Surrogate-model predictions for materials that may not exist (not calculations)

Na2BiSbS4 in P-1, #2
functional: ML-r2SCAN
predicted electronic band gap: 1.57 eV

(100)-oriented Ir2NiS surface in P21/m, #11
functional: an ML model of the study of adsorption in HSE06 (starting from r2SCAN's structures)
hydrogen adsorption energy calculated with the HSE06 hybrid functional: -0.63 eV

Rb9In5As8 in P-1, #2
functional: ML-r2SCAN+rVV10
modulus of rigidity: 10.3 GPa

CuBe2GaSe4 in I-42m, #121
functional: ML-r2SCAN
electronic contribution to the dielectric constant from r2SCAN: 6.95

Ti in P63/mmc, dilute Ta solute
functional: ML-r2SCAN
solution energy relative to the elemental solute: 0.33 eV

Mg2Ta3VO12 in Pmc21, Ta vacancy
functional: ML-r2SCAN with HSE06 band edges
remark: further charges may be stable
(0/−) charge transition level above the VBM: 1.57 eV

Li11Au2Ca2SiSb2 in Cmmm, #65
functional: ML-r2SCAN
compression modulus: 37.1 GPa

Mg2SiSe4 in Cmmm, #65, temperature: 300
functional: ML-r2SCAN+rVV10
isotopically pure average lattice thermal conductivity at 300 K (r2SCAN, BTE): 4.5 W/mK

Ir(001) on BeO(10−10) (wurtzite structure)
functional: ML-r2SCAN+rVV10 with HSE06 band edges
n-SBH: 5.86 eV

InAlAs (In fraction 0.5)/InAlAs (In fraction 0.875) heterostructure on GaSb(110)
functional: ML-HSE06 + spin-orbit coupling
remark: this method failed a lab check
Ev(In0.5Al0.5As) - Ev(In0.875Al0.125As): -0.09 eV

CsRb2NaCl4 in P2/m, #10
functional: ML-r2SCAN+rVV10
electron effective mass: 0.44 m_e

Mg3BN3 in P4/mmm, #123, Ca on the Mg site
functional: ML-HSE06
remark: further charges may be stable
(0/−) charge transition level above the VBM: 1.50 eV

Ta3Mo in contact with HfO2
functional: ML-r2SCAN
remark: a learned potential made the glass
ideal work of separation with unrelaxed surfaces: 3.27 J m⁻²

glassy GeTeSe (atomic ratio Ge:Te:Se = 13:26:61)
functional: ML-r2SCAN+rVV10
remark: a learned potential made the glass
formation energy relative to the pure elements: -0.02 eV per atom

(110)-oriented InTiSbO6 surface in P-421m, #113
functional: ML-r2SCAN
VBM depth below vacuum: 7.74 eV

LiCsHfF6 in P-31c
functional: ML-r2SCAN
heat of formation: -3.71 eV per atom

Lu2O2(GeN2) in P-3m1, #164
functional: ML-r2SCAN
remark: without LO-TO splitting
highest-frequency Γ mode without LO–TO splitting: 796 cm^-1

Ca3SnSeS3 in R3m, (11-23) surface
functional: ML-r2SCAN
surface energy σ: 0.50 J m⁻²

monoclinic NdCuS2 (001) covered by cubic Sc4C3 (100)
functional: ML-r2SCAN+rVV10
remark: this method failed a lab check
interfacial work of separation: 1.98 J m⁻²

(0001)-oriented Hf4NbNp2N2 surface in P63/mmc, #194
functional: ML-r2SCAN
surface energy σ: 1.95 J m⁻²

Cd3Tl in contact with HfSiO4
functional: ML-r2SCAN
remark: a learned potential made the glass; this method failed a lab check
EWF: 4.04 eV

(101)-oriented Tb2MoCo3 surface in P-1, #2
functional: ML-r2SCAN
surface energy σ: 1.62 J m⁻²

Bi2TeS2 in Immm, #71, temperature: 300
functional: ML-r2SCAN+rVV10
isotopically pure average lattice thermal conductivity at 300 K (r2SCAN, BTE): 1.53 W/mK

VRh3 deposited on GaSb (100)
functional: ML-r2SCAN with HSE06 band edges
remark: this method failed a lab check
n-SBH: 0.50 eV

monolayer SnO on Mo(100)
functional: ML-r2SCAN+rVV10 with HSE06 band edges
remark: this method failed a lab check
n-SBH: 2.01 eV

amorphous Si50Bi41Al9 oxide
functional: ML-r2SCAN
remark: a learned potential made the glass
zero-frequency dielectric constant: 11.4

Mo3Nb in contact with Al2O3
functional: ML-r2SCAN
remark: a learned potential made the glass
ideal work of separation with unrelaxed surfaces: 2.42 J m⁻²

NpBN2 in P-1, #2
functional: ML-r2SCAN
predicted electronic band gap: 0.13 eV

SrAl2Ge2 in P-3m1, #164, paired Al-on-Ge and Ge-on-Al antisites, charge: 0
functional: ML-r2SCAN
formation energy of a close antisite pair: 2.22 eV

tetragonal BaHfN2 (001) covered by hexagonal Si3N4 (10-10)
functional: ML-r2SCAN+rVV10
remark: this method failed a lab check
interfacial work of separation: 2.26 J m⁻²

glassy GeAsTe (atomic ratio Ge:As:Te = 42:15:43)
functional: ML-HSE06
remark: a learned potential made the glass
predicted Eg excluding tail states: 1.27 eV

YIr deposited on Si (111)
functional: ML-r2SCAN with HSE06 band edges
remark: this method failed a lab check
n-SBH: 0.33 eV